| formula | symmetry | functional | reflectance at 550 nm [%] |
|---|---|---|---|
| La2Y2AgRh2Au | P1 | ML-r²SCAN | 48.1 |
| Fe₂Ni₅Ir₅ | P2₁2₁2 | ML-r²SCAN | 69.4 |
| CaLaMg₂ | P4/mmm | ML-r²SCAN | 57.5 |
| Ca6MgGa | I4/mmm | ML-r²SCAN | 64.3 |
| Mg₄Nb₃Al₃Co₂ | P4₁32 | ML-r²SCAN | 57.5 |
| SrPd₂Ti₁₀ | Fmmm | ML-r²SCAN | 55.3 |
| Sn₆PtGa | I4/mmm | ML-r²SCAN | 75.5 |
| Al14B2CN7 | Imm2 | ML-r²SCAN | 25.2 |
| As₂Te | C2/m | ML-r2SCAN+rVV10 | 59.2 |
| Mn₄In₃GaRu₄Rh₄ | I4̄m2 | ML-r²SCAN | 53.4 |
| YTeSb | Cmcm | ML-r2SCAN+rVV10 | 36.0 |
| Ba₃LaGa₄ | P4/mmm | ML-r²SCAN | 63.2 |
| MnCr | P4/mmm | ML-r²SCAN | 39.3 |
| ScCuIn5 | P4/mmm | ML-r²SCAN | 68.3 |
| Nb₂Co₃Ni₃ | Pmmm | ML-r²SCAN | 66.2 |
| Mn₁₀Be₃Ga₂Si₅ | P3₁21 | ML-r²SCAN | 49.0 |
| Hf₂ZrAg₄ | I4/mmm | ML-r²SCAN | 54.2 |
| Cd₅InSnPt₂Au₂ | R3̄m | ML-r²SCAN | 68.2 |
| HfBaN | P3m1 | ML-r²SCAN | 37.6 |
| NbMoRu₄ | F4̄3m | ML-r²SCAN | 68.6 |
| AuPdPtZn | F-43m | ML-r²SCAN | 56.7 |
| Zr2Te | C2/m | ML-r²SCAN | 47.7 |
| Mn₂CoGa | F4̄3m | ML-r²SCAN | 52.4 |
| La2TiIr3Ag4 | P-4m2 | ML-r²SCAN | 53.8 |